Estimated by a model fitted to DFT

Calculations on a film of monoclinic Hf2Te(100) on orthorhombic NiSi(001) with surrogate r2SCAN+rVV10 yield a work of separation of 2.2 J/m².
Calculations on a film of hexagonal C(0001) on monoclinic ZrO2(110) with surrogate r2SCAN+rVV10 (remark: this method failed a lab check: work of separation) yield a work of separation of 0.41 J/m².
Calculations on Sb(0001) on Ta-ended TaN(10−12) (tungsten carbide structure) with surrogate r2SCAN+rVV10 (remark: this method has passed no lab check, and failed one on pairs that react) yield a work of separation of 2.43 J/m².
Calculations on a film of monazite-type LaVO4(001) on cubic InSb(110) with surrogate r2SCAN+rVV10 yield a work of separation of 0.5 J/m².
With surrogate r2SCAN+rVV10, we obtain for a film of orthorhombic ScAlN2(010) [wurtzite (10-10)] on tetragonal ScPO4(110) a work of separation of 1.1 J/m².
Calculations on Fm-3m TmN(100) on F-43m BeSe(100) with surrogate r2SCAN+rVV10 yield a work of separation of 1.25 J/m².
With surrogate r2SCAN+rVV10, we obtain for Pm-3m TmTl(111) on Fm-3m K2O(110) (remark: this method failed a lab check: work of separation) a work of separation of 1.49 J/m².
With surrogate r2SCAN+rVV10, we obtain for a film of hcp Er(0001) on cubic GaP(110) (remark: this method failed a lab check: work of separation) a work of separation of 2.65 J/m².
With surrogate r2SCAN+rVV10, we obtain for a film of tetragonal Mo2B(101) on rhombohedral YI3(0001) (remark: this method failed a lab check: work of separation) a work of separation of 0.62 J/m².
Calculations on a film of cubic LaPt2(111) on trigonal SrSb2O6(11-20) with surrogate r2SCAN+rVV10 (remark: this method failed a lab check: work of separation) yield a work of separation of 3.45 J/m².
With surrogate r2SCAN+rVV10, we obtain for a film of TiSi2(010) [Fddd] on tetragonal Mo5Si3(110) a work of separation of 3.92 J/m².
With surrogate r2SCAN+rVV10, we obtain for a film of trigonal Co2AlSi2(11-20) on hexagonal VB2(10-12) a work of separation of 3.54 J/m².
Calculations on F-43m SiGe(110) on Cc Cu2SiSe3(010) with surrogate r2SCAN+rVV10 yield a work of separation of 1.92 J/m².
With surrogate r2SCAN+rVV10, we obtain for P4/nmm InBi(102) on Fm-3m Cu(100) a work of separation of 1.5 J/m².
With surrogate r2SCAN+rVV10, we obtain for a film of cubic ZnS(110) on tetragonal LaCuOS(001) a work of separation of 0.77 J/m².
Calculations on a film of cubic RuSi(100) on orthorhombic PtO2(100) with surrogate r2SCAN+rVV10 yield a work of separation of 3.25 J/m².
Calculations on a film of hexagonal Mo2GaC(10-12) on cubic YZn(110) with surrogate r2SCAN+rVV10 yield a work of separation of 3.08 J/m².
Calculations on a film of rutile IrO2(110) on tetragonal InGaSb2(100) [zincblende (110)] with surrogate r2SCAN+rVV10 (remark: this method failed a lab check: work of separation) yield a work of separation of 1.9 J/m².
With surrogate r2SCAN+rVV10, we obtain for a film of tetragonal TaMoN(001) on fcc Au(100) a work of separation of 1.86 J/m².
With surrogate r2SCAN+rVV10, we obtain for P4/mbm Ta3B2(111) on Fm-3m LaH2(111) a work of separation of 2.37 J/m².
Calculations on Im-3m Li(100) on Im-3m Na(100) with surrogate r2SCAN+rVV10 yield a work of separation of 0.55 J/m².
Calculations on Rh(001) on V-ended V3Si(001) (A15 structure) with surrogate r2SCAN+rVV10 (remark: this method has passed no lab check, and failed one on pairs that react) yield a work of separation of 5.82 J/m².
With surrogate r2SCAN+rVV10, we obtain for a film of tetragonal AgAlS2(101) on tetragonal CdGeAs2(100) a work of separation of 0.81 J/m².
With surrogate r2SCAN+rVV10, we obtain for a film of NaCl-type HoS(100) on tetragonal AgAlS2(110) (remark: this method failed a lab check: work of separation) a work of separation of 1.09 J/m².
With surrogate r2SCAN+rVV10, we obtain for a film of orthorhombic ZrPtGe(100) on tetragonal BaMoO4(112) (remark: this method failed a lab check: work of separation) a work of separation of 2.38 J/m².
Calculations on a film of bcc K(111) on cubic AlP(111)B with surrogate r2SCAN+rVV10 (remark: this method failed a lab check: work of separation) yield a work of separation of 1.29 J/m².
Calculations on a film of hcp Os(0001) on tetragonal Mo5Si3(101) with surrogate r2SCAN+rVV10 yield a work of separation of 5.44 J/m².
With surrogate r2SCAN+rVV10, we obtain for a film of hexagonal Tc(0001) on chalcopyrite AgGaTe2(110) (remark: this method failed a lab check: work of separation) a work of separation of 2.05 J/m².
With surrogate r2SCAN+rVV10, we obtain for a film of δ-Ni2Si(001) on L21 Co2MnSn(110) a work of separation of 3.54 J/m².
With surrogate r2SCAN+rVV10, we obtain for P-3m1 TiSe2(0001) on Fm-3m Ca(100) a work of separation of 1.99 J/m².
Calculations on P4/mmm TaRu(101) on P6/mmm VB2(10-12) with surrogate r2SCAN+rVV10 yield a work of separation of 4.48 J/m².
Calculations on a film of tetragonal CuGaS2(101) on cubic Ar(111) with surrogate r2SCAN+rVV10 yield a work of separation of 0.15 J/m².